Machine-learning estimates, not calculations

{"formula": "monoclinic zirconia", "case": "cobalt hopping between interstitial positions, q=+1", "xc": "estimated r2SCAN", "migration barrier [eV]": 2.81}
{"formula": "3C-silicon carbide", "case": "bismuth–vacancy pair moving on the silicon sublattice, q=+1", "xc": "ML-predicted HSE06", "migration barrier [eV]": 7.03}